Cs3BeReF10 (P63mc) was studied in ML-r2SCAN meta-GGA, where its electron effective mass equals 47 m_e.

C12H17N3O7 (P-1) was studied in ML-r²SCAN+rVV10, where its electron effective mass equals 9.1 m_e.

Within ML-r2SCAN meta-GGA, Th2Rh (Cmcm) is found to have a Drude plasma frequency of 3.96 eV.

a cubic CoAl(100)/orthorhombic SrSnO3(010) stack was studied in ML-r²SCAN+rVV10 (remark: this method failed a lab check), where its W_sep equals 3.29 J/m^2.

a Zr gate electrode on a-HfSiO4 was studied in ML-r2SCAN meta-GGA (remark: a learned potential made the glass), where its unrelaxed work of adhesion equals 2.76 J/m^2.

Within ML-r2SCAN meta-GGA, Ca2AgZnN (P21/m) is found to have a heat of formation of -0.54 eV per atom.

Within an ML model of the study of adsorption in HSE06 (starting from r²SCAN's structures), the (130) surface of Fe3CuTe3SeO16 (Fddd) is found to have a ΔE_ads(OH) at the HSE06 level of 1.37 eV.

amorphous Ge22Se63Te8S7 was studied in ML-r²SCAN+rVV10 (remark: a learned potential made the glass), where its mass density (ρ) equals 4.16 g/cm^3.

A (10-2) slab of Rb3BSe3 (P21/c) was studied in ML-r²SCAN+rVV10, where its ionization potential equals 3.66 eV.

Within ML-r2SCAN meta-GGA, a (110) slab of Y2ScAl3Au6 (Fm-3m) is found to have a work function φ of 3.85 eV.

KPb2F5 (P21/c) was studied in ML-r2SCAN meta-GGA, where its predicted bandgap equals 4.80 eV.

Within ML-r2SCAN meta-GGA, the (10-17) surface of HfVZn2 (R3m) is found to have a work function φ of 4.02 eV.

Within ML-r2SCAN meta-GGA, InGeSiP (R3m) is found to have an electron effective mass of 0.134 m_e.

Within ML-r²SCAN+rVV10, Sn8Te8SeS7 (P21) (remark: without LO-TO splitting) is found to have a highest-frequency Γ mode without LO–TO splitting of 328 cm⁻¹.

A (10-12) slab of AgZnIn (P3m1) was studied in ML-r2SCAN meta-GGA, where its surface energy equals 0.58 J/m^2.

Vac_C in C7H3Li2NO4 (C2/c) (growth conditions giving the lowest defect formation energy) was studied in ML-r²SCAN with HSE06 band edges (remark: further charges may be stable), where its E_form (E_F at midgap) equals 1.05 eV.

Mo3Zn2Sb2 (P63/mmc) was studied in ML-r²SCAN, quasi-harmonic to first order, where its mean linear thermal expansion coefficient at 300 K from r2SCAN equals 9.8 ×10⁻⁶ K⁻¹.

amorphous Al25.2Ba10.6Si8.4O36.8N19 was studied in ML-r²SCAN+rVV10 (remark: a learned potential made the glass), where its per-atom formation energy equals -2.51 eV per atom.

Ge2Nb2O7 (P21) was studied in ML-r2SCAN meta-GGA, where its elastic shear modulus equals 37.5 GPa.

A (001) slab of Ce3Sn2O10 (Ccc2) (from the bulk band edges) was studied in ML-HSE06 hybrid DFT, where its ionization potential equals 7.39 eV.

Pu2Nb3Mo15Cl5O38 (C2/m) was studied in ML-r²SCAN, quasi-harmonic to first order, where its mean linear thermal expansion coefficient at 300 K from r2SCAN equals 5.6 ×10⁻⁶ K⁻¹.

Within ML-r²SCAN+rVV10, Ba2ZnAsP (Cmc21) is found to have a hole eff. mass of 0.44 m_e.

Within ML-HSE06 hybrid DFT, a (115) slab of Ba3CaH2S3 (P4/mmm) (from the bulk band edges) is found to have an ionization potential of 4.77 eV.

the NiB/Si(111) metal-semiconductor junction, with S segregated at the interface was studied in ML-r²SCAN with HSE06 band edges (remark: this method failed a lab check), where its Schottky barrier height for electrons equals 0.38 eV.